Estimated by a model fitted to DFT

Calculations on orthorhombic GeAsSe(001) with an orthorhombic Si2N2O(110) overlayer with surrogate r2SCAN+rVV10 yield an interface separation energy of 0.7 J/m^2.
Calculations on Fm-3m ScB12(111) on Pnma TcP3(100) with surrogate r2SCAN+rVV10 (remark: this method failed a lab check: work of separation) yield an interface separation energy of 2.9 J/m^2.
Calculations on orthorhombic LiC(101) with a cubic LaZn(110) overlayer with surrogate r2SCAN+rVV10 (remark: this method failed a lab check: work of separation) yield an interface separation energy of 1.1 J/m^2.
With surrogate r2SCAN+rVV10, we obtain for tetragonal CdAs2(110) with an α-Pa(110) overlayer (remark: this method failed a lab check: work of separation) an interface separation energy of 2.6 J/m^2.
With surrogate r2SCAN+rVV10, we obtain for Cmce Ga(100) on Pna21 BeSiN2(010) (remark: this method failed a lab check: work of separation) an interface separation energy of 1.4 J/m^2.
With surrogate r2SCAN+rVV10, we obtain for fcc Ni(100) with a trigonal Ti3O(10-10) overlayer an interface separation energy of 4.8 J/m^2.
With surrogate r2SCAN+rVV10, we obtain for tetragonal Ca3BN3(110) with an orthorhombic ScSi(001) overlayer (remark: this method failed a lab check: work of separation) an interface separation energy of 1.4 J/m^2.
Calculations on AgMg(110) bonded to TaN-terminated ε-TaN-type TaN(0001) with surrogate r2SCAN+rVV10 (remark: this method has passed no lab check, and failed one on pairs that react) yield a work of interfacial separation per unit area of 2.3 J/m^2.